Estimates for ideal, clean interfaces

ML-r2SCAN+rVV10 predicts that Mo2GaC(10-12) (P63/mmc)/Tl(0001) (P63/mmc) has a work of separation W_sep of 1.69 J/m².
ML-r2SCAN+rVV10 predicts that P6/mmm TaB2(10-11) on I4/mcm Zr2Si(101) has a work of separation W_sep of 3.36 J/m².
ML-r2SCAN+rVV10 gives Zr(0001) on top of C-ended ζ-Fe2N-type W2C(110) (remark: this method has passed no lab check, and failed one on pairs that react) a work of separation W_sep of 4.95 J/m².
ML-r2SCAN+rVV10 gives CdZnTe2(100) (P-4m2) [zincblende (110)]/KF(100) (Fm-3m) a work of separation W_sep of 0.24 J/m².
ML-r2SCAN+rVV10 gives GaF3(0001) (R-3c)/CaCd2Sb2(0001) (P-3m1) a work of separation W_sep of 1.19 J/m².
ML-r2SCAN+rVV10 predicts that FeNi3(100) (Pm-3m)/IrP3(100) (Im-3) (remark: this method failed a lab check: work of separation) has a work of separation W_sep of 3.99 J/m².
ML-r2SCAN+rVV10 predicts that K2PdCl4(100) (P4/mmm)/NaErS2(0001) (R-3m) has a work of separation W_sep of 0.79 J/m².
ML-r2SCAN+rVV10 predicts that P6/mmm TaB2(10-11) on Cmcm Zr3AlN(001) has a work of separation W_sep of 3.35 J/m².
ML-r2SCAN+rVV10 gives Ti2AlN(0001) (P63/mmc)/KAlF4(001) (P4/mbm) (remark: this method failed a lab check: work of separation) a work of separation W_sep of 0.24 J/m².
ML-r2SCAN+rVV10 predicts that FePt(100) (P4/mmm)/Sr2Sn(001) (Pnma) (remark: this method failed a lab check: work of separation) has a work of separation W_sep of 2.3 J/m².
ML-r2SCAN+rVV10 predicts that TiN(001) on top of γ-LiAlO2-type LiAlO2(100) (remark: this method failed a lab check: a work of adhesion's change between two substrates) has a work of separation W_sep of 0.78 J/m².
ML-r2SCAN+rVV10 predicts that P-3m1 Ti2O(10-10) on P-31m BaSb2O6(11-20) (remark: this method failed a lab check: work of separation) has a work of separation W_sep of 4.72 J/m².
ML-r2SCAN+rVV10 gives La2O2Se(0001) (P-3m1)/ZrO2(100) (P42/nmc) a work of separation W_sep of 2.07 J/m².
ML-r2SCAN+rVV10 gives La(001) on top of B-ended aluminium diboride-type VB2(0001) (remark: this method has passed no lab check, and failed one on pairs that react) a work of separation W_sep of 4.02 J/m².
ML-r2SCAN+rVV10 gives F-43m CdS(100) on Fm-3m LiH(100) a work of separation W_sep of 0.54 J/m².
ML-r2SCAN+rVV10 predicts that Ce(111) on top of orthorhombic perovskite-type YAlO3(001) (remark: this method failed a lab check: a work of adhesion's change between two substrates) has a work of separation W_sep of 1.88 J/m².
ML-r2SCAN+rVV10 gives NiSb2(010) (Pnnm)/GaN(11-20) (P63mc) (remark: this method failed a lab check: work of separation) a work of separation W_sep of 0.79 J/m².
ML-r2SCAN+rVV10 gives K(110) on top of ZrO2(101) (tetragonal zirconia type) (remark: this method failed a lab check: a work of adhesion's change between two substrates) a work of separation W_sep of 0.59 J/m².
ML-r2SCAN+rVV10 gives Zr5Si3(0001) (P63/mcm)/Co2FeAl(111) (Fm-3m) a work of separation W_sep of 4.15 J/m².
ML-r2SCAN+rVV10 gives P42/ncm AuBr(001) on F-43m CdS(100) a work of separation W_sep of 0.32 J/m².
ML-r2SCAN+rVV10 predicts that Ti5Al2C3(0001) (R-3m)/HfMo2(111) (Fd-3m) has a work of separation W_sep of 5.31 J/m².
ML-r2SCAN+rVV10 gives Sb(0001) (R-3m)/ZrH2(112) (I4/mmm) a work of separation W_sep of 1.18 J/m².
ML-r2SCAN+rVV10 predicts that Nb2AlC(0001) (P63/mmc)/Ga4GeO8(20-1) (C2/m) (remark: this method failed a lab check: work of separation) has a work of separation W_sep of 3.85 J/m².
ML-r2SCAN+rVV10 predicts that LaS(100) (Fm-3m)/LaCuO2(01-12) (R-3m) (remark: this method failed a lab check: work of separation) has a work of separation W_sep of 0.93 J/m².